Neural-network predictions for possibly hypothetical materials (not simulated directly)

## orthorhombic Ga₂MgSr₅Sb₂As₆ in Pbam, orthorhombic
ML-r²SCAN results
hole effective mass: 0.47 m0

## triclinic Cs₄H₂Te in P1, triclinic
ML-r2SCAN+rVV10 results
hole effective mass: 4.5 m0

## rhombohedral PbSnB₂O₆ in R3̄, rhombohedral
ML-r2SCAN, averaged at 300 K, over all directions results
average hole effective mass: 2.09 m0

## triclinic C₁₄H₁₅N₃O₄ in P1̄, triclinic
ML-r2SCAN+rVV10 results
hole effective mass: 9.9 m0

## tetragonal B₁₆H₁₂ in P4₂/n, tetragonal
ML-r2SCAN+rVV10 results
hole effective mass: 4.6 m0

## monoclinic Ga₁₀Po₂Te₁₀Se₃ in Cc, monoclinic
ML-r2SCAN+rVV10 results
hole effective mass: 0.87 m0

## monoclinic GaSr₂O₄ in C2, monoclinic
ML-r2SCAN+U results
hole effective mass: 7.7 m0

## monoclinic CuInNbLa₃Sr₂O₁₁ in P2₁/m, monoclinic, carriers: holes
ML-HSE06 with spin-orbit coupling where it matters, averaged at 300 K, over all directions results
HSE06 mean hole effective mass m_h*: 3.9 m0

## monoclinic V₂Nb₃Rb₂CsO₁₄ in C2/c, monoclinic
ML-r²SCAN results
hole effective mass: 8.5 m0

## Cs2Gd2Si2SeS7 in P21
ML-r2SCAN+rVV10 results
hole effective mass: 2.85 m0

## monoclinic AgAc₄GePSe₈ in P2₁/c, monoclinic
ML-r2SCAN+rVV10, without spin-orbit coupling, averaged at 300 K, over all directions results
average hole effective mass: 1.19 m0

## monoclinic Au₄PbIn₄CaSe₈S₂ in Pm, monoclinic
ML-r2SCAN+rVV10 results
hole effective mass: 0.79 m0

## SrPr2Bi2H14 in P63mc
ML-r²SCAN results
hole effective mass: 0.63 m0

## monoclinic Mg₂VP₃O₁₁ in P2₁/c, monoclinic
ML-r2SCAN+U results
hole effective mass: 19.1 m0

## monoclinic MoBi₃₁As₁₆S₃₂ in Pm, monoclinic
ML-r2SCAN+rVV10, averaged at 300 K results
average hole effective mass: 3.4 m0

## trigonal Li₈Rb₉K₄Cs₃P₈ in P3m1, trigonal
ML-r2SCAN+rVV10 results
hole effective mass: 3.6 m0

## tetragonal RaGe₃Cl₈ in P4̄, tetragonal
ML-r2SCAN+rVV10 results
hole effective mass: 3.7 m0

## cubic Rb₃As₆N₁₁ in P4₁32, cubic
ML-r²SCAN results
hole effective mass: 4.4 m0

## monoclinic CeLi₂Rb₂S₄ in C2/m, monoclinic
ML-r2SCAN+rVV10 results
hole effective mass: 2.21 m0

## triclinic C₁₀H₇Br₂NO₃S in P1̄, triclinic
ML-r²SCAN results
hole effective mass: 7.6 m0

## monoclinic WPdSr₂O₆ in C2/m, monoclinic
ML-r²SCAN results
hole effective mass: 2.80 m0

## Lu2HfO4Se in R-3m
ML-r²SCAN results
hole effective mass: 0.77 m0

## orthorhombic Sn₂IF₃ in Cmcm, orthorhombic
ML-r²SCAN results
hole effective mass: 0.87 m0

## monoclinic InCdRbP₂ in C2/m, monoclinic
ML-r2SCAN+rVV10 results
hole effective mass: 0.68 m0